# Surrogate-model predictions for known or invented materials

When amorphous Te-Se-Ta (28 at.% Se and 21 at.% Ta, balance Te) is calculated with ML-r2SCAN with HSE06's shift (remark: a learned potential made the glass; this method failed a lab check), the predicted optical band gap (Tauc) is 1.09 eV.
We ran ML-DFT-r2SCAN on the monoclinic Ba3CaCu4O8(10-4) surface [P2_1/c] (from the bulk band edges) and found that its ionization potential is 3.92 eV.
When amorphous silicon lanthanum oxide (Si0.53La0.47O1.765) is calculated with ML-DFT-r2SCAN (remark: a learned potential made the glass), the ε(0) is 13.3.
We ran ML-DFT-r2SCAN on BAs(001) with an YGe overlayer and found that its γ_int is -0.01 J/m2.
We ran ML-DFT-HSE06 on FeSi3As2 [P1] and found that its optical permittivity ε_opt is 17.6.
When Ag on AlAs(001) is calculated with ML-DFT-r2SCAN, the γ_int is 0.98 J/m2.
When the tetragonal Ag6ZnIn(110) surface [P4/mmm] is calculated with ML-DFT-r2SCAN, the work function is 4.24 eV.
When a cubic Li2Te(110)/cubic ScN(100) junction is calculated with ML-r2SCAN+rVV10 with HSE06 band edges, the valence band discontinuity ΔE_v (positive if higher in Li2Te) is -0.31 eV.
We ran ML-DFT-r2SCAN on tetragonal Sr2La3ZrNi4Sn4 [P4/nmm] and found that its G is 27.1 GPa.
When amorphous S-Ta-Nb (17 at.% Ta and 5 at.% Nb, balance S) is calculated with ML-r2SCAN+rVV10 (remark: a learned potential made the glass), the modulus of elasticity is 24.6 GPa.
We ran ML-r2SCAN+rVV10 with HSE06 band edges on a trigonal BaSb2O6(10-12)/rhombohedral ZnPdF6(01-12) junction and found that its valence band discontinuity ΔE_v (positive if higher in BaSb2O6) is 1.40 eV.
When amorphous Al-Ge-O (cation ratio Al:Ge = 98:2) is calculated with ML-r2SCAN+rVV10 (remark: a learned potential made the glass), the mass density ρ_m is 3.24 g/cm³.
When substitutional Nd on the Te site in orthorhombic scandium(III) telluride [Fddd] is calculated with ML-r2SCAN+rVV10 with HSE06 band edges (remark: further charges may be stable; 4f levels left out), the charge-state transition level (0/+1) referenced to the VBM is 0.43 eV.
When the monoclinic TiCu9(001) surface [C2/m] is calculated with ML-DFT-r2SCAN, the surface energy per unit area is 1.63 J/m2.
We ran ML-DFT-r2SCAN on Cu(IO3)2 [C2/c] and found that its effective mass of a hole (m*_h) is 10.7 m0.
When the cubic Y3Cu3S4(110) surface [I-43d] is calculated with ML-DFT-r2SCAN, the surface energy per unit area is 0.83 J/m2.
We ran ML-r2SCAN+U+rVV10 on triclinic MoNO3F·2H2O [P-1] and found that its m_e* is 8.2 m0.
When Cs3RaPaSe10S [P-6m2] is calculated with ML-GW (G₀W₀@r2SCAN), the predicted bandgap energy is 2.47 eV.
When amorphous Te-Se-In-Ge (18 at.% Se, 14 at.% In and 5 at.% Ge, balance Te) is calculated with ML-DFT-r2SCAN (remark: a learned potential made the glass), the ε(0) is 29.2.
We ran ML-DFT-r2SCAN on the orthorhombic Sr3NiO4(010) surface [Pnnm] and found that its adsorption energy of CH3 calculated with the r²SCAN functional is 0.76 eV.
We ran ML-DFT-r2SCAN on a neutral vacant Ge site in monoclinic ordered GeSe0.8S0.2 [Cm] (germanium chemical potential at its upper limit) and found that its E_f is 0.22 eV.
When AlN(0001) with a NbNi3 overlayer is calculated with ML-r2SCAN with HSE06 band edges (remark: this method failed a lab check), the Schottky barrier height for electrons is 2.93 eV.
When amorphous SiO2/HfO2 with an oxide layer of 75% Sm and 25% La is calculated with ML-DFT-r2SCAN (remark: a learned potential made the glass; this method failed a lab check; the HfO2 is largely crystalline), the ΔV_th is -0.537 V.
When orthorhombic K2CuNbS4 [Fddd] is calculated with ML-DFT-r2SCAN, the electronic contribution to the dielectric constant from r2SCAN is 4.27.